Surrogate-model predictions

crystal, theory, work of interfacial separation [J/m^2]
niobium diboride (101̄1) [P6/mmm] covered by titanium aluminum carbide 312 (0001) [P6₃/mmc], estimated r2SCAN+rVV10, 4.4